Rough figures, taken from calculations and perturbed at random

approximate HSE predicts that C on N's site next to a vacancy of N in Si2N2O (Cmc21) (remark: C_N–v_N can rearrange into a lower defect; v_N(+3) can rearrange into a lower defect; v_N can rearrange into a lower defect) has a binding energy (positive if they attract) (C_N(0) + v_N(+3) → C_N–v_N(+3)) of -0.07 eV. approximate HSE predicts that the aluminum–vacancy pair in elemental silicon has a binding energy (positive if they attract) (Al_Si(-1) + v_Si(0) → Al_Si–v_Si(-1)) of 1.09 eV. approximate HSE gives N on C's site next to O on C's site in C (Fd-3m) a binding energy (positive if they attract) (N_C(+1) + O_C(0) → N_C–O_C(+1)) of 3.05 eV. approximate HSE predicts that lanthanum at the hafnium position complexed with carbon at the oxygen position in polar orthorhombic hafnium(IV) oxide (Pca21) has a binding energy (positive if they attract) (C_O(0) + La_Hf(-1) → C_O–La_Hf(-1)) of 1.06 eV. approximate HSE gives zinc at the gallium position complexed with fluorine at the nitrogen position in gallium mononitride a binding energy (positive if they attract) (F_N(0) + Zn_Ga(-1) → F_N–Zn_Ga(-1)) of 0.69 eV. approximate HSE gives the fluorine interstitial complexed with a substitutional gallium atom in germanium a binding energy (positive if they attract) (Ga_Ge(-1) + F_i(+1) → Ga_Ge–F_i(0)) of 0.87 eV. approximate HSE predicts that C on N's site next to a vacancy of N in h-BN (P63/mmc) (remark: C_N–v_N(+2) has rearranged away from the named sites) has a binding energy (positive if they attract) (C_N(+1) + v_N(+1) → C_N–v_N(+2)) of 1.12 eV. approximate HSE predicts that Al on Ga's site next to interstitial Li in β-Ga2O3 (C2/m) has a binding energy (positive if they attract) (Fermi level at the host's own trapped hole's level) of -0.14 eV. approximate HSE gives tantalum at the hafnium position complexed with lanthanum at the hafnium position in hafnium zirconate (Pc) (ordered alloy) a binding energy (positive if they attract) (La_Hf(0) + Ta_Hf(+1) → La_Hf–Ta_Hf(+1)) of 0.23 eV. approximate HSE predicts that nitrogen at the oxygen position complexed with boron at the silicon position in hafnon (hafnium(IV) silicate) has a binding energy (positive if they attract) (B_Si(-1) + N_O(0) → B_Si–N_O(-1)) of 0.83 eV. approximate HSE gives selenium at the arsenic position complexed with indium at the gallium position in gallium monoarsenide a binding energy (positive if they attract) (between neutral defects) of -0.27 eV. approximate HSE gives yttrium at the aluminum position complexed with lanthanum at the aluminum position in alpha-aluminum(III) oxide a binding energy (positive if they attract) (La_Al(0) + Y_Al(0) → La_Al–Y_Al(0)) of 0 eV. approximate HSE gives Sr on La's site next to Y on La's site in hexagonal La2O3 (P-3m1) a binding energy (positive if they attract) (Sr_La(-1) + Y_La(0) → Sr_La–Y_La(-1)) of 0.05 eV. approximate HSE gives the copper interstitial complexed with magnesium at the silicon position in alpha-quartz silicon(IV) oxide (remark: Mg_Si–Cu_i can rearrange into a lower defect) a binding energy (positive if they attract) (Mg_Si(-2) + Cu_i(+1) → Mg_Si–Cu_i(-1)) of 3.05 eV. approximate HSE predicts that scandium at the titanium position complexed with sodium at the strontium position in tetragonal strontium titanium trioxide (I4/mcm) (remark: sensitive to the host's soft mode; the perfect host can distort, which the reference lacks; the host may rearrange around Na_Sr–Sc_Ti(0)) has a binding energy (positive if they attract) (between neutral defects) of 0.52 eV. approximate HSE predicts that yttrium at the zirconium position complexed with titanium at the zirconium position in m-zirconium(IV) oxide has a binding energy (positive if they attract) (Ti_Zr(-1) + Y_Zr(-1) → Ti_Zr–Y_Zr(-2)) of -0.08 eV. approximate HSE gives B on Al's site next to Ge on Al's site in wurtzite AlN (P63mc) a binding energy (positive if they attract) (B_Al(0) + Ge_Al(-1) → B_Al–Ge_Al(-1)) of 0.47 eV. approximate HSE predicts that phosphorus at the silicon position complexed with nitrogen at the oxygen position in zircon-type ZrSiO4 has a binding energy (positive if they attract) (between neutral defects) of 4.31 eV. approximate HSE predicts that the hydrogen interstitial complexed with aluminum at the zinc position in zinc telluride has a binding energy (positive if they attract) (between neutral defects) of 1.85 eV.